Every entry in this file is a machine-learned estimate of what the listed functional would return, not a calculated or measured result. Some random noise has been added.

Estimated interstitial detachment energy (cost of moving the added interstitial far from the cluster, all species neutral) for a dopant-vacancy complex of composition Al2V in Si (Fd-3m) with interstitial Zr attached (estimated HSE06): 1.95 eV.
With the estimated HSE06 functional, the interstitial trapping energy for the defect in silicon made by adding Ru at an interstitial site to the dopant-decorated vacancy In4V (remark: all defects neutral) works out to 1.7 eV.
Checked the estimated HSE06 pair binding strength (energy by which the neutral pair lies below its separate neutral constituents) for Ge with Ag on a host lattice site sitting right next to interstitial Hf and got 2.06 eV.
The estimated r2SCAN+rVV10 functional places the relaxed work of adhesion for orthorhombic perovskite-type LaInO3(100) covered first with H at 2/3 monolayer coverage and then with Ni(111) (remark: this method failed a lab check: a work of adhesion's change between two substrates) at 1.12 J/m2.
For Re at a site normally held by W directly beside one Li atom adsorbed on the sheet in monolayer WS2 (remark: all defects neutral), estimated HSE06 gives the defect-pair binding energy as 1.6 eV.
In estimated HSE06, the incremental binding energy (separate cluster and interstitial minus the combined complex, all neutral) associated with the complex formed when one N atom in an interstitial position joins the vacancy-dopant cluster N2V in Ge is about 2.8 eV.
We report the estimated r2SCAN segregation energy per atom (most stable interface position minus a position inside the semiconductor) for C on a host lattice site at the interface between ScPt3 and Si(001) (remark: an idealized interface) as -0.6 eV.
The estimated HSE06 data give the defect-pair binding energy (all species neutral, positive for attraction) for Sb at a site normally held by As as a nearest neighbour of the O_As substitutional defect in GaAs as 0.2 eV.
